{"formula": "monolayer MoSi2N4 on TiS2", "xc": "ML-r²SCAN+rVV10 with HSE06 band edges", "remark": "this method failed a lab check", "ΦBn [eV]": 1.94}
{"formula": "NiSi2(110)/monolayer α-In2Se3 (octahedral In down) junction", "xc": "ML-r²SCAN+rVV10 with HSE06 band edges", "remark": "this method failed a lab check", "ΦBn [eV]": -0.37}
{"formula": "RhTe2/monolayer InSe junction", "xc": "ML-r²SCAN+rVV10 with HSE06 band edges", "remark": "this method failed a lab check", "ΦBn [eV]": 0.86}
{"formula": "ZrC(100)/monolayer GeS junction", "xc": "ML-r²SCAN+rVV10 with HSE06 band edges", "remark": "this method failed a lab check", "ΦBn [eV]": 1.21}
{"formula": "ZrC(100)/monolayer WSe2 junction", "xc": "ML-r²SCAN+rVV10 with HSE06 band edges", "remark": "this method failed a lab check", "ΦBn [eV]": 0.49}
{"formula": "monolayer HfS2 on Sb(0001)", "xc": "ML-r²SCAN+rVV10 with HSE06 band edges", "remark": "this method failed a lab check", "ΦBn [eV]": 0.24}
{"formula": "monolayer WSSe (S side down) on Al(100)", "xc": "ML-r²SCAN+rVV10 with HSE06 band edges", "remark": "this method failed a lab check", "ΦBn [eV]": 0.51}
{"formula": "Al(110)/monolayer GaS junction", "xc": "ML-r²SCAN+rVV10 with HSE06 band edges", "remark": "this method failed a lab check", "ΦBn [eV]": 0.48}
{"formula": "PdBi2/monolayer GaTe junction", "xc": "ML-r²SCAN+rVV10 with HSE06 band edges", "remark": "this method failed a lab check", "ΦBn [eV]": 0.38}
{"formula": "monolayer Sb2Te3 on Ag(111)", "xc": "ML-r²SCAN+rVV10 with HSE06 band edges", "remark": "this method failed a lab check", "ΦBn [eV]": -0.32}
{"formula": "HfSiS/monolayer HfSe2 junction", "xc": "ML-r²SCAN+rVV10 with HSE06 band edges", "remark": "this method failed a lab check", "ΦBn [eV]": 0.25}
{"formula": "monolayer SnO on RuAl(110)", "xc": "ML-r²SCAN+rVV10 with HSE06 band edges", "remark": "this method failed a lab check", "ΦBn [eV]": 1.87}
{"formula": "AuIn2(111)/monolayer Sb2Te3 junction", "xc": "ML-r²SCAN+rVV10 with HSE06 band edges", "remark": "this method failed a lab check", "ΦBn [eV]": -0.23}
{"formula": "Cu3Au(111)/monolayer MoSe2 junction", "xc": "ML-r²SCAN+rVV10 with HSE06 band edges", "remark": "this method failed a lab check", "ΦBn [eV]": 0.63}
{"formula": "Ru(0001)/monolayer WSe2 junction", "xc": "ML-r²SCAN+rVV10 with HSE06 band edges", "remark": "this method failed a lab check", "ΦBn [eV]": 0.84}
{"formula": "Ti(0001)/monolayer InSe junction", "xc": "ML-r²SCAN+rVV10 with HSE06 band edges", "remark": "this method failed a lab check", "ΦBn [eV]": 0.99}
{"formula": "monolayer GaS on Pt(111)", "xc": "ML-r²SCAN+rVV10 with HSE06 band edges", "remark": "this method failed a lab check", "ΦBn [eV]": 1.12}
{"formula": "ZrSiS/monolayer HfSe2 junction", "xc": "ML-r²SCAN+rVV10 with HSE06 band edges", "remark": "this method failed a lab check", "ΦBn [eV]": 0.28}
{"formula": "Pt(100)/monolayer PbI2 junction", "xc": "ML-r²SCAN+rVV10 with HSE06 band edges", "remark": "this method failed a lab check", "ΦBn [eV]": 0.93}
{"formula": "monolayer Bi2Se3 on CoSi2(111)", "xc": "ML-r²SCAN+rVV10 with HSE06 band edges", "remark": "this method failed a lab check", "ΦBn [eV]": -0.55}
{"formula": "Al(111)/monolayer HfSe2 junction", "xc": "ML-r²SCAN+rVV10 with HSE06 band edges", "remark": "this method failed a lab check", "ΦBn [eV]": 0.21}
{"formula": "PdBi2/monolayer ZrNCl junction", "xc": "ML-r²SCAN+rVV10 with HSE06 band edges", "remark": "this method failed a lab check", "ΦBn [eV]": 0.14}
{"formula": "NiTe2/monolayer BiOBr junction", "xc": "ML-r²SCAN+rVV10 with HSE06 band edges", "remark": "this method failed a lab check", "ΦBn [eV]": -0.15}
{"formula": "CoSi2(110)/monolayer GeSe junction", "xc": "ML-r²SCAN+rVV10 with HSE06 band edges", "remark": "this method failed a lab check", "ΦBn [eV]": 1.11}